Approximate values: calculated results with some random noise added.

The (2-/3-) level's depth below the conduction band minimum obtained with approximate HSE06 for As on N's site next to a vacancy of Ga in wurtzite GaN (P63mc) (remark: As_N–v_Ga can rearrange into a lower defect) is 0.4 eV.
If approximate HSE06 is used for a complex of In-site Ga and interstitial O in bixbyite indium oxide (Ia-3), the resulting (2+/+) level's depth below the conduction band minimum is about 1.6 eV.
The entry for a complex of an As substitutional and an As substitutional in germanium-I records the approximate HSE06 (+/0) level's depth below the conduction band minimum as about 0.33 eV.
We consider a complex of Zn-site Mg and O-site N in IGZO (P2/m, ordered arrangement of the alloy atoms) (remark: Mg_Zn–N_O(+4) has rearranged away from the named sites; Mg_Zn–N_O(+4) may not be converged), for which the approximate HSE06 (4+/0) level's depth below the conduction band minimum is 1.72 eV.
Within approximate HSE06, the (-/2-) level's depth below the conduction band minimum for a vacancy of Ga next to interstitial H in zinc-blende GaP (F-43m) comes to 1.83 eV.
Approximate HSE06 predicts the (0/-) level's depth below the conduction band minimum for a complex of S-site Cl and W-site Mo in 2H-tungsten disulfide (remark: at or just beyond a band edge in HSE06) to be -0.2 eV.
Based on approximate HSE06, the (0/3-) level's depth below the conduction band minimum for a complex of O-site F and Al-site Ge in corundum (alumina) (remark: some electrons of F_O–Ge_Al(-3) may be the host's own) is estimated at about 0.30 eV.
Applied to a complex of O-site N and O-site N in low quartz (silica), approximate HSE06 gives the (-/2-) level's depth below the conduction band minimum as 2.86 eV.
Within the approximate HSE06 approximation, the (2+/0) level's depth below the conduction band minimum for a vacancy of Te next to a vacancy of Te in ZnTe (F-43m) (remark: v_Te–v_Te can rearrange into a lower defect) takes the value 1.1 eV.
The (4+/0) level's depth below the conduction band minimum for Al on Zr's site next to Cl on O's site in monoclinic ZrO2 (P21/c) (remark: the host may rearrange around Al_Zr–Cl_O(+4)), according to approximate HSE06, is about 4.5 eV.
Modelling C on O's site next to Zn on Ga's site in β-Ga2O3 (C2/m) (remark: the host may rearrange around C_O–Zn_Ga(+5); C_O–Zn_Ga(+5) may not be converged) with approximate HSE06, one finds that the (5+/3+) level's depth below the conduction band minimum is 2.15 eV.
In approximate HSE06, the (2+/0) level's depth below the conduction band minimum associated with Al on Zn's site next to Sn on Ga's site in InGaZnO4 (P2/m, an ordered alloy) (remark: at or just beyond a band edge in HSE06) is -0.22 eV.
